Estimates for ideal, clean interfaces

formula  theory  remark  W_sep [J/m^2]
tetragonal CaGeN₂(101) covered by hexagonal Na₃Sb(0001)  ML-r²SCAN+rVV10  -  1.2
rhombohedral KLuS₂(101̄1) covered by trigonal CaMg₂N₂(0001)  ML-r²SCAN+rVV10  -  0.4
rhombohedral Bi₂Se₃(0001) covered by hexagonal CaAgP(0001)  ML-r²SCAN+rVV10  -  0.7
cubic SmRh(111) covered by tetragonal WSi₂(101)  ML-r²SCAN+rVV10  -  3.7
tetragonal KAlF₄(001) covered by cubic Ta(100)  ML-r²SCAN+rVV10  this method failed a lab check: work of separation  0.2
tetragonal Cu₂S(100) covered by cubic NiAl(110)  ML-r²SCAN+rVV10  this method failed a lab check: work of separation  1.1
tetragonal NbAs(001) covered by orthorhombic CuTe(001)  ML-r²SCAN+rVV10  -  2.2
P63/mmc Nb2GaC(0001) on P63/mmc Nb2AlC(0001)  ML-r²SCAN+rVV10  -  5.9
hexagonal Mg(0001) covered by tetragonal BaNb₄O₆(001)  ML-r²SCAN+rVV10  -  1
La(001)/CrB-type VB(101) stack  ML-r²SCAN+rVV10  this method has passed no lab check, and failed one on pairs that react  2.8
hexagonal PtSb(101̄1) covered by hexagonal YSi₂(112̄0)  ML-r²SCAN+rVV10  -  2.3
monoclinic LaNbO₄(110) covered by cubic VRh₃(100)  ML-r²SCAN+rVV10  this method failed a lab check: work of separation  1.3